Estimates, from a fitted model

For each compound: ML-estimated band gap [electron volts]; ML-estimated formation energy [eV/atom]; ML-estimated bulk modulus B [GPa]
Nb2Te0.01Se3.99O13 | 3.64, -1.59, 30
KEr$_{0.7}$Ho$_{1.3}$CuSe$_4$ | 1.67, -1.69, 49
GeZn4Se6 | 2.14, -0.70, 48
BiBr0.64OCl0.36 (space group P4/nmm) | 2.82, -1.28, 48
NaH4C2.4Ru0.6N3O4 | 2.41, -0.82, 25
LiNb$_{0.24}$Ta$_{0.76}$O$_3$ | 4.13, -2.91, 130
FeSb$_2$S | 0.33, -0.30, 74
KV$_2$InO$_7$ | 2.83, -2.29, 46
HgBr$_{0.54}$Cl$_{0.46}$ | 2.95, -0.59, 17
BaI$_2$H$_{12}$O$_6$ | 4.43, -1.18, 18
PrTlAg2S3 | 1.70, -0.98, 45
Hf0.9Zr0.1S2 | 1.86, -1.77, 39
Na$_2$CdGeO$_4$ | 3.69, -1.88, 66
Ba$_{1.9}$Pb$_{0.1}$SnS$_4$ | 2.41, -1.61, 35
Ba$_{0.1}$Ca$_{0.9}$H$_2$O$_2$ | 6.37, -2.04, 33
NiAgP$_3$O$_9$ | 4.02, -2.08, 73
PbSe$_{0.93}$S$_{0.07}$ | 0.23, -0.49, 52
BaAg$_2$Sn$_{0.95}$Ge$_{0.05}$S$_4$ | 1.80, -0.89, 39
In$_{0.05}$Au$_{0.95}$Te$_2$Br | 0.77, -0.19, 35
Eu$_{0.05}$Er$_{0.95}$Br$_3$ | 4.51, -2.16, 17
CuIn$_{0.82}$Al$_{0.18}$S$_2$ | 1.67, -0.68, 72
Ba$_3$In$_2$TeO$_9$ | 3.08, -2.38, 150
PdSe$_3$ | 0.85, -0.22, 37
Nd$_4$Sn$_{0.75}$Ge$_{2.25}$S$_{12}$ | 2.36, -1.51, 55